About these data: all values are estimated by a machine-learned model of the named method and are neither calculated nor measured. Some random noise has been added.

System: the Ga-on-Ge substitution and a single S interstitial on neighbouring sites in SiGe, ordered as zinc blende (the real alloy is random) (remark: all defects neutral); functional: ML-estimated HSE06; pairwise binding energy: about 0.7 eV.
Applied to the 1NN complex of substitutional La on the Sc site with interstitial Zn in Sc2O3, ML-estimated HSE06 gives the pair binding energy (neutral charge states, negative if unbound) as 0.59 eV.
Here the segregation energy (negative when the best interface site is more stable than a site inside the semiconductor) for the B-on-Si substitution at an interface site in the Nb6C5 (relaxed from COD 1536531)/Si(111) stack (remark: an idealized interface) is given by ML-estimated r2SCAN as -1.00 eV.
Within the ML-estimated r2SCAN approximation, the segregation energy (dopant energy at the best interface site minus that inside the semiconductor) for the Pd_i defect sitting between the Hf3Si2 film and the Si(001) surface (remark: an idealized interface) takes the value -1.4 eV.
ML-estimated r2SCAN puts the work of separation (relaxed separated slabs minus the joined interface, per unit area, with the impurity on its preferred side) for the Al(111)-on-rhombohedral trifluoride-type AlF3(01-12) interface carrying a sheet density of 4.9e14 B atoms per cm² (remark: not checked against measurements) at 0.4 J/m².
For the binding energy (neutral pair relative to its separate neutral parts, positive if bound) for the first-neighbour pair formed by one Co atom in an interstitial position and Au at an interstitial site in HfO2 (P21/c), the ML-estimated HSE06 value is 2.57 eV.
